Predictions of a model fitted to DFT for real and hypothetical materials

With ML-r2SCAN meta-GGA, we obtain for the (110) surface of Ba2CaZn3Br8Cl4 (space group I-4m2) (from the bulk band edges) an IP of 7.5 eV.